ML estimates for materials that may not exist (not calculations)

When interstitial H in Ge$_2$TeSe (space group R3m, no. 160) is calculated with ML-HSE06 (remark: further charges may be stable), the (0/−) charge transition level above the VBM is 0.0 eV.
When Mg on the Al site in Y$_3$AlO$_6$ (space group Cmc2$_1$, no. 36) is calculated with ML-r²SCAN with HSE06 band edges (remark: further charges may be stable), the (0/−) charge transition level above the VBM is 1.1 eV.
When Hf on the Ta site in Ca$_4$Ta$_2$O$_9$ (space group P2$_1$/c, no. 14) is calculated with ML-r²SCAN with HSE06 band edges (remark: further charges may be stable), the (0/−) charge transition level above the VBM is 1.1 eV.
We ran ML-r²SCAN with HSE06 band edges on Zr on the Tb site in zircon-type TbPO$_4$ (remark: further charges may be stable; 4f levels left out) and found that its (0/−) charge transition level above the VBM is 7.5 eV.
When interstitial F in InF3 (space group R-3c) is calculated with ML-HSE06 (remark: further charges may be stable), the (0/−) charge transition level above the VBM is 2.4 eV.
We ran ML-r²SCAN with HSE06 band edges on Ti on the Ta site in weberite-type Y$_3$TaO$_7$ (space group C222$_1$, no. 20) (remark: further charges may be stable) and found that its (0/−) charge transition level above the VBM is 0.9 eV.
We ran ML-r²SCAN+rVV10 with HSE06 band edges on N on the S site in NbS$_3$ (space group P2$_1$/c, no. 14) (remark: further charges may be stable) and found that its (0/−) charge transition level above the VBM is 0.9 eV.
We ran ML-HSE06 on a Tl vacancy in Tl$_2$HfTe$_2$Se (space group C2/m, no. 12) (remark: further charges may be stable) and found that its (0/−) charge transition level above the VBM is 0.0 eV.
We ran ML-HSE06 on a Mg vacancy in MgAl$_2$S$_4$ (space group Fd$\bar{3}$m, no. 227) (remark: further charges may be stable) and found that its (0/−) charge transition level above the VBM is 1.3 eV.
When an Al antisite on the Ba site in AgBa$_2$AlSe$_4$ (space group I$\bar{4}$2m, no. 121) is calculated with ML-r²SCAN+rVV10 with HSE06 band edges (remark: further charges may be stable), the (0/−) charge transition level above the VBM is 1.7 eV.
When Zn on the Zr site in ZrS$_2$ (space group P$\bar{3}$m1, no. 164) is calculated with ML-HSE06 (remark: further charges may be stable), the (0/−) charge transition level above the VBM is 0.5 eV.
We ran ML-DD-RSH-CAM on P on S's site in Al5P3S3 (space group Pmm2) (remark: further charges may be stable) and found that its (0/−) charge transition level above the VBM is 1.2 eV.
We ran ML-DD-RSH-CAM on In on the Y site in Y$_2$Ge$_2$O$_7$ (space group P2$_1$/c, no. 14) (remark: further charges may be stable) and found that its (0/−) charge transition level above the VBM is 6.5 eV.
We ran ML-HSE06 on vanadium on the Sn site in Sn$_2$O(SN$_2$) (space group P312, no. 149) (remark: further charges may be stable) and found that its (0/−) charge transition level above the VBM is 1.7 eV.
We ran ML-HSE06 on Na on Sr's site in Sr2Ge (space group Pnma) (remark: further charges may be stable) and found that its (0/−) charge transition level above the VBM is 0.0 eV.
When an O vacancy in Zn$_3$O$_2$S (space group Pmc2$_1$, no. 26) is calculated with ML-r²SCAN with HSE06 band edges (remark: further charges may be stable), the (0/−) charge transition level above the VBM is 2.7 eV.
When a Te vacancy in InGaTe$_2$ (space group Pnma, no. 62) is calculated with ML-r²SCAN+rVV10 with HSE06 band edges (remark: further charges may be stable), the (0/−) charge transition level above the VBM is 0.8 eV.
When Ho on the Hf site in NASICON-type NaHf$_2$(AsO$_4$)$_3$ is calculated with ML-HSE06 (remark: further charges may be stable; 4f levels left out), the (0/−) charge transition level above the VBM is 0.8 eV.
We ran ML-HSE06 on As vacancy in CdAs2 (space group Pna21) (remark: further charges may be stable) and found that its (0/−) charge transition level above the VBM is 0.8 eV.
When a K antisite on the S site in KSrTaS$_4$ (space group P2$_1$/m, no. 11) is calculated with ML-DD-RSH-CAM (remark: further charges may be stable), the (0/−) charge transition level above the VBM is 3.9 eV.
When interstitial Sb in Na2MgZnSb2 (space group Ibam) is calculated with ML-HSE06 (remark: further charges may be stable), the (0/−) charge transition level above the VBM is 0.5 eV.
We ran ML-r²SCAN with HSE06 band edges on Ta on the Hf site in Hf$_3$ZrO$_8$ (space group P$\bar{1}$, no. 2) (remark: further charges may be stable) and found that its (0/−) charge transition level above the VBM is 4.8 eV.
When Al on the Ge site in BaGeSi$_3$O$_9$ (space group P$\bar{6}$c2, no. 188) is calculated with ML-HSE06 (remark: further charges may be stable), the (0/−) charge transition level above the VBM is 0.8 eV.